# Learned estimates of DFT results for known or invented materials

Al13Nb6LuO30 (#45) | ML-DFT-r2SCAN | static relative permittivity: 13.0
CuAuF5 (P-1) | ML-r2SCAN and HSE06 | static relative permittivity: 4.91
Cs3SiGe8BiP (#40) | ML-DFT-HSE06 | static relative permittivity: 12.7
TiSmO2N (#31) | ML-DFT-r2SCAN | static relative permittivity: 66
K4NiP2S8 (P-1) | ML-r2SCAN and r2SCAN+rVV10 | static relative permittivity: 6.8
CuF3 (#148) | ML-PBEsol+U | static relative permittivity: 9.4
Re2O7 (#148) | ML-DFT-r2SCAN | static relative permittivity: 5.50
BaMg2Mn2Nb2O10 (P21) | ML-r2SCAN+U and HSE06 | static relative permittivity: 20.8
Fr2LiScI6 (P-3m1) | ML-r2SCAN and r2SCAN+rVV10 | static relative permittivity: 8.1
Na6Ta3P2Au3O20 (#2) | ML-DFT-r2SCAN | static relative permittivity: 12.6
Si2P2O (#164) | ML-r2SCAN+rVV10 and HSE06 | static relative permittivity: 7.6
Nb2NiF12 (#2) | ML-r2SCAN+U+rVV10 and HSE06 | static relative permittivity: 5.40
LaGa3B4O12 (#2) | ML-DFT-r2SCAN | static relative permittivity: 12.9
V4BaNa2O12 (#1) | ML-DFT-r2SCAN | static relative permittivity: 10.9
TlSbTe2 (#166) | ML-r2SCAN and HSE06 | static relative permittivity: 133
IrAlBaO6 (#149) | ML-r2SCANh | static relative permittivity: 15.9
C6H8CoO4 (#15) | ML-r2SCAN+rVV10 and HSE06 | static relative permittivity: 4.00
CdMg4O5 (#12) | ML-r2SCAN and HSE06 | static relative permittivity: 12.6
USb2O6 (#12) | ML-r2SCAN and r2SCAN+rVV10 | static relative permittivity: 18.9
HgMgP4 (#5) | ML-HSEsol | static relative permittivity: 12.9
SrPdSe2S6 (#15) | ML-DFT-r2SCAN | static relative permittivity: 9.9
La8Se9S3 (Cm) | ML-DFT-r2SCAN | static relative permittivity: 22.0
CuCdNb4F24 (#2) | ML-r2SCAN+rVV10 and HSE06 | static relative permittivity: 6.19
Sn7SiSe16 (#216) | ML-DFT-r2SCAN | static relative permittivity: 14.4
CrSeCl (#59) | ML-r2SCAN and r2SCAN+rVV10 | static relative permittivity: 10.3
CH2CoO3 (#148) | ML-PBEsol+U | static relative permittivity: 4.73
Sc2Si9B36C (#8) | ML-DFT-r2SCAN | static relative permittivity: 13.4
TmBiTe3 (R3m) | ML-r2SCAN and HSE06 | static relative permittivity: 29.7
Cr9Cd3S16 (#124) | ML-DFT-r2SCAN | static relative permittivity: 12.0
Ru8Ni7MgF48 (#2) | ML-r2SCAN+U and HSE06 | static relative permittivity: 5.42
Sn2LiAt2BrCl2 (#187) | ML-r2SCAN+rVV10 and HSE06 | static relative permittivity: 36.4
MgLiNaTe2 (#156) | ML-DFT-r2SCAN | static relative permittivity: 9.5